| Compound | Space group | Theory | Result |
|---|---|---|---|
| P4N3Cl11 | R3 | ML-r2SCAN+rVV10 | hole effective mass m_h* 11.8 m_e |
| Li2HfWO6 | Pc, #7 | ML-r²SCAN | hole effective mass m_h* 3.9 m_e |
| ScGaSiO5 | Pnnm, #58 | ML-r²SCAN | hole effective mass m_h* 3.3 m_e |
| C8H11NO7 | P-1, #2 | ML-r2SCAN+rVV10 | hole effective mass m_h* 8.5 m_e |
| TlBiSMoO8 | I-4, #82 | ML-r²SCAN | hole effective mass m_h* 1.73 m_e |
| AgBe2InTe4 | I-4, #82 | ML-r2SCAN+rVV10 | hole effective mass m_h* 0.47 m_e |
| NaAg7Ta8O24 | Pm | ML-r²SCAN | hole effective mass m_h* 3.6 m_e |
| W2Re2O13 | C2, #5 | ML-r2SCAN+U | hole effective mass m_h* 6.8 m_e |
| Cd3Ga2Ti3O12 | P1, #1 | ML-r²SCAN | hole effective mass m_h* 4.9 m_e |
| LiAgI2Br8 | C2/c, #15 | ML-r2SCAN+rVV10 | hole effective mass m_h* 2.43 m_e |
| RbLiVCl6 | P312, #149 | ML-r2SCAN+U+rVV10 | hole effective mass m_h* 7.4 m_e |
| CsKCuMoS4 | P-1, #2 | ML-r2SCAN+rVV10 | hole effective mass m_h* 5.3 m_e |
| HgScF4 | P-1, #2 | ML-r2SCAN+rVV10 | hole effective mass m_h* 2.89 m_e |
| C14H12ClIN2O4 | P-1, #2 | ML-r2SCAN+rVV10 | hole effective mass m_h* 8.6 m_e |
| CoSbSe | P2_13, #198 | ML-r2SCAN+rVV10 | hole effective mass m_h* 0.53 m_e |
| TmCdSbO | P4/nmm | ML-r²SCAN | hole effective mass m_h* 0.316 m_e |
| Ti7V8SiSb2W3O40 | P-1 | ML-r2SCAN+U | hole effective mass m_h* 12.5 m_e |
| Sr2SnGeN4 | Pmn2_1, #31 | ML-r2SCAN, averaged at 300 K, over all directions | direction-averaged hole mass 1.72 m_e |
| GaAl2Te3 | C2/m, #12 | ML-r²SCAN | hole effective mass m_h* 0.77 m_e |
| Sb(PO4)(OH) | P-1, #2 | ML-r²SCAN | hole effective mass m_h* 2.22 m_e |
| Al2Cu2IrPbF18 | R-3, #148 | ML-r2SCAN+rVV10 | hole effective mass m_h* 16.0 m_e |
| C16H8O8Th | C2/c, #15 | ML-r2SCAN+rVV10 | hole effective mass m_h* 7.0 m_e |
| NaAgSn2Br6 | R3 | ML-r2SCAN+rVV10 | hole effective mass m_h* 1.23 m_e |
| In10Te13Se14 | P1, #1 | ML-r2SCAN+rVV10 | hole effective mass m_h* 2.64 m_e |